At the ML model of the study of a defect (r2SCAN, against HSE06's band edges) level, interstitial H (H_{i}) in InAl7N8 [Cm] (remark: further charges may be stable) shows a defect's formation energy in mid-gap, under the growth that favours it of 1.79 eV.

At the ML-r2SCAN+rVV10 level, Fm-3m CaF2(111) on P63/mmc La(0001) (remark: this method failed a lab check) shows a work of separation of 0.79 J/m².

At the ML-r2SCAN level, the (107) facet of Ta10Ti5V4Re2 [I4/mmm] shows a work function of 4.48 eV.

At the ML-r2SCAN+rVV10 level, Ag2O3(110) (Fdd2) with a TaSe3(10-1) (P21/m) overlayer (remark: this method failed a lab check) shows a work of separation of 1.82 J/m².

At the ML-r2SCAN+rVV10 level, SnSiSe4 [P-42c] shows a mean electron effective mass of 0.267 m_e.

At the ML-HSE06 level, HgGeSe3 [C2221] shows an estimated band gap of 1.61 eV.

At the ML-r2SCAN with HSE06 band edges level, the Si(001)–Ta2Co interface, with Sb segregated at the interface (remark: this method failed a lab check) shows an electron barrier of 0.43 eV.

At the ML-r2SCAN+rVV10 level, a-(In2O3)0.525(ZnO)0.361(Ga2O3)0.115 (remark: a learned potential made the glass) shows a density of 6.46 g/cm³.

According to ML-r2SCAN, AgNbO3 [Pm-3m] has an electronic permittivity by r2SCAN of 6.90.

At the ML-r2SCAN level, the (001) facet of Ge3SiO8 [Pmmm] shows an ionization energy of 8.07 eV.

At the ML-r2SCAN level, amorphous Ta69Bi23Si8 oxide (remark: a learned potential made the glass) shows a static dielectric constant of 19.5.

At the ML-r2SCAN+rVV10 level, bilayer CaCl2(H2O)2 (remark: this method failed a lab check) shows a work of separation of 0.410 J/m².

According to ML-r2SCAN, amorphous Ge49Cu27Al24 (remark: a learned potential made the glass; the modulus is about 15% above a fully relaxed glass's) has a Young's modulus of 86 GPa.

At the ML-r2SCAN level, fluorine in copper at 700 K shows a free energy of segregation to grain boundaries of -0.92 eV.

At the ML-HSEsol level, Sc2Ni2BiSb [Pm] shows an electronic permittivity of 17.3.

According to ML-r2SCAN+rVV10, a-Si0.77Nb0.23O1.036N0.72 (remark: a learned potential made the glass) has a density of 3.31 g/cm³.

At the ML-r2SCAN+rVV10 with HSE06 band edges level, the Al(111)–ZrO2(−111) (baddeleyite type) interface shows an electron barrier of 1.10 eV.

At the ML-r2SCAN+rVV10 with HSE06 band edges level, a LiTl(111) (Pm-3m)/ZrO2(111) (Fm-3m) stack (remark: this method failed a lab check) shows an electron barrier of 0.56 eV.

According to ML-r2SCAN+rVV10, ZnCd4Se5 [I-4] has a mean lattice thermal conductivity with one isotope of each element at 300 K by the Boltzmann equation in r2SCAN of 4.8 W/(m K).

According to ML-r2SCAN, a neutral Te vacancy (V_{Te}) in Ag2TeS3 [I-42m] (Te-rich) has a formation energy of 1.35 eV.

According to ML-r2SCAN, Tb2As4O9 [P-1] (remark: without LO-TO splitting) has a highest zone-center phonon frequency of 864 cm-1.

At the ML-r2SCAN+rVV10 level, the TaRhS4 bilayer (remark: this method failed a lab check) shows a work of separation of 0.332 J/m².

According to ML-r2SCAN with HSE06's shift, a-Ge23Si28Se49 (remark: a learned potential made the glass; this method failed a lab check) has an estimated Tauc gap of 1.36 eV.

At the ML-r2SCAN+rVV10 level, P63/mmc TaS2(0001) on Pm-3m RuAl(110) (remark: this method failed a lab check) shows a work of separation of 2.03 J/m².